{"formula": "a-Nb0.44Ge0.34Si0.22O2.22", "xc": "ML-DFT-r2SCAN", "remark": "a learned potential made the glass", "static dielectric constant": 10}
{"formula": "amorphous Si90Al10 oxynitride with 74% N", "xc": "ML-DFT-r2SCAN", "remark": "a learned potential made the glass", "static dielectric constant": 8}
{"formula": "a-Hf27Te73", "xc": "ML-DFT-r2SCAN", "remark": "a learned potential made the glass", "static dielectric constant": 22}
{"formula": "a-Al0.57Sn0.2Zn0.16Ga0.07O1.52", "xc": "ML-DFT-r2SCAN", "remark": "a learned potential made the glass", "static dielectric constant": 11}
{"formula": "a-Si0.71Nb0.29O2.145", "xc": "ML-DFT-r2SCAN", "remark": "a learned potential made the glass", "static dielectric constant": 6.3}
{"formula": "amorphous Zn65H13O22 at 2.380 g/cm³", "xc": "ML-DFT-r2SCAN", "remark": "a learned potential made the glass", "static dielectric constant": 16}
{"formula": "amorphous Ge29As19S5Se47", "xc": "ML-DFT-r2SCAN", "remark": "a learned potential made the glass", "static dielectric constant": 12}
{"formula": "a-Ta0.94Ge0.06O2.47", "xc": "ML-DFT-r2SCAN", "remark": "a learned potential made the glass", "static dielectric constant": 18}
{"formula": "a-Zr0.63Ga0.24Ge0.13O1.88", "xc": "ML-DFT-r2SCAN", "remark": "a learned potential made the glass", "static dielectric constant": 18}
{"formula": "a-Zn0.74Mg0.18Zr0.08O1.08", "xc": "ML-DFT-r2SCAN", "remark": "a learned potential made the glass", "static dielectric constant": 13}
{"formula": "amorphous Ta53Ni25Sr22 oxide", "xc": "ML-DFT-r2SCAN", "remark": "a learned potential made the glass", "static dielectric constant": 16}
{"formula": "amorphous Na63S20N10H7 at 2.179 g/cm³", "xc": "ML-DFT-r2SCAN", "remark": "a learned potential made the glass", "static dielectric constant": 11}
{"formula": "amorphous Zn43W28Ge18La11 oxide", "xc": "ML-DFT-r2SCAN", "remark": "a learned potential made the glass", "static dielectric constant": 13}
{"formula": "a-Si0.7Te0.16B0.14OxNy (N/(N+O) = 0.2)", "xc": "ML-DFT-r2SCAN", "remark": "a learned potential made the glass", "static dielectric constant": 5.8}
{"formula": "a-In0.65P0.26Al0.09O1.76", "xc": "ML-DFT-r2SCAN", "remark": "a learned potential made the glass", "static dielectric constant": 12}
{"formula": "amorphous Ta70Sb16Sn14 oxide", "xc": "ML-DFT-r2SCAN", "remark": "a learned potential made the glass", "static dielectric constant": 17}
{"formula": "amorphous As16P16Ge10Se58", "xc": "ML-DFT-r2SCAN", "remark": "a learned potential made the glass", "static dielectric constant": 10}
{"formula": "a-Y0.9Al0.1O1.5", "xc": "ML-DFT-r2SCAN", "remark": "a learned potential made the glass", "static dielectric constant": 18}
{"formula": "amorphous Sb77Mg23 oxynitride with 66% N", "xc": "ML-DFT-r2SCAN", "remark": "a learned potential made the glass", "static dielectric constant": 22}
{"formula": "a-La0.64Nb0.36O1.86", "xc": "ML-DFT-r2SCAN", "remark": "a learned potential made the glass", "static dielectric constant": 24}
{"formula": "a-Sn0.68Si0.19Ga0.13O1.935", "xc": "ML-DFT-r2SCAN", "remark": "a learned potential made the glass", "static dielectric constant": 12}
{"formula": "a-Si0.52Y0.48OxNy (N/(N+O) = 0.18)", "xc": "ML-DFT-r2SCAN", "remark": "a learned potential made the glass", "static dielectric constant": 12}
{"formula": "amorphous Ag16As8Se76", "xc": "ML-DFT-r2SCAN", "remark": "a learned potential made the glass", "static dielectric constant": 17}
{"formula": "a-Zn0.49Si0.42Zr0.09O1.51", "xc": "ML-DFT-r2SCAN", "remark": "a learned potential made the glass", "static dielectric constant": 9}